Estimated by a model fitted to DFT

According to ML-estimated r2SCAN+rVV10, an InGaN2 (010) (Pmc21) [wurtzite (10-10)]/Cu2ZnGeSe4 (001) (I-42m) stack has a work of separation of 1.21 J/m^2.
According to ML-estimated r2SCAN+rVV10, a Co2Al9 (001) (P21/c)/CuAl (001) (C2/m) stack has a work of separation of 3.12 J/m^2.
According to ML-estimated r2SCAN+rVV10, a NbIr3 (111) (Pm-3m)/Nb4AlC3 (0001) (P63/mmc) stack has a work of separation of 5.46 J/m^2.
At the ML-estimated r2SCAN+rVV10 level, TiSi2 (001) (C49 structure) with a CuPd (110) overlayer (remark: this method has passed no lab check, and failed one on pairs that react) shows a work of separation of 3.7 J/m^2.
At the ML-estimated r2SCAN+rVV10 level, a Ni3Sn4 (001) (C2/m)/HfRu (100) (Pm-3m) stack shows a work of separation of 3.46 J/m^2.
At the ML-estimated r2SCAN+rVV10 level, Sn(100) on MoSi2(101) (molybdenum disilicide structure) (remark: this method has passed no lab check, and failed one on pairs that react) shows a work of separation of 1.67 J/m^2.
At the ML-estimated r2SCAN+rVV10 level, a MoO2 (100) (P42/mnm)/CdCN2 (01-12) (R-3m) stack (remark: this method failed a lab check: work of separation) shows a work of separation of 0.56 J/m^2.
At the ML-estimated r2SCAN+rVV10 level, Pbcn FeAl3Si2(001) on I-4 Ni3P(100) shows a work of separation of 3.94 J/m^2.
According to ML-estimated r2SCAN+rVV10, Pbca ZnAs(100) on P4/nmm WO3(001) has a work of separation of 1.01 J/m^2.
At the ML-estimated r2SCAN+rVV10 level, a TiAl (110) (P4/mmm)/TiNiSn (110) (F-43m) stack (remark: this method failed a lab check: work of separation) shows a work of separation of 3.07 J/m^2.
At the ML-estimated r2SCAN+rVV10 level, a HoRh (110) (Pm-3m)/Ga2O3 (10-11) (R-3c) stack (remark: this method failed a lab check: work of separation) shows a work of separation of 2.89 J/m^2.
At the ML-estimated r2SCAN+rVV10 level, a Dy2O2Te (101) (I4/mmm)/ZrSe2 (0001) (P-3m1) stack shows a work of separation of 0.54 J/m^2.
According to ML-estimated r2SCAN+rVV10, a WB (001) (I41/amd)/PrHg (111) (Pm-3m) stack has a work of separation of 2.5 J/m^2.
At the ML-estimated r2SCAN+rVV10 level, a PdSb2 (111) (Pa-3)/PtS2 (0001) (P-3m1) stack (remark: this method failed a lab check: work of separation) shows a work of separation of 0.88 J/m^2.
At the ML-estimated r2SCAN+rVV10 level, a TlBiS2 (10-14) (R-3m)/K2S (110) (Fm-3m) stack shows a work of separation of 0.67 J/m^2.
At the ML-estimated r2SCAN+rVV10 level, a GeO2 (100) (P42/mnm)/GaP (100) (F-43m) stack shows a work of separation of 0.48 J/m^2.
According to ML-estimated r2SCAN+rVV10, a Ru (10-10) (P63/mmc)/RbPrSe2 (10-14) (R-3m) stack (remark: this method failed a lab check: work of separation) has a work of separation of 1.8 J/m^2.
At the ML-estimated r2SCAN+rVV10 level, B-terminated AlB2 (0001) (aluminium diboride type) with a Sr (001) overlayer (remark: this method has passed no lab check, and failed one on pairs that react) shows a work of separation of 2.42 J/m^2.
At the ML-estimated r2SCAN+rVV10 level, Pm-3m RuAl(100) on P4/nmm NdOCl(001) (remark: this method failed a lab check: work of separation) shows a work of separation of 0.89 J/m^2.
At the ML-estimated r2SCAN+rVV10 level, Fm-3m HfN(100) on Pnma LaScO3(100) (remark: this method failed a lab check: work of separation) shows a work of separation of 2.04 J/m^2.
According to ML-estimated r2SCAN+rVV10, a TiRe (110) (Pm-3m)/CuAl2 (211) (I4/mcm) stack has a work of separation of 4.13 J/m^2.
According to ML-estimated r2SCAN+rVV10, a MgAg (100) (Pm-3m)/Au (110) (Fm-3m) stack has a work of separation of 2.94 J/m^2.
According to ML-estimated r2SCAN+rVV10, Nb(110) on SnO2(110) (rutile structure) (remark: this method failed a lab check: a work of adhesion's change between two substrates) has a work of separation of 3.01 J/m^2.
At the ML-estimated r2SCAN+rVV10 level, a LuS (100) (Fm-3m)/Rb2PtC2 (10-10) (P-3m1) stack (remark: this method failed a lab check: work of separation) shows a work of separation of 0.22 J/m^2.